| Compound | Space group | Functional | Electronic permittivity by r2SCAN |
|---|---|---|---|
| BeCd<sub>4</sub>Hg<sub>2</sub>S<sub>7</sub> | I-42m | ML-r2SCAN | 6.31 |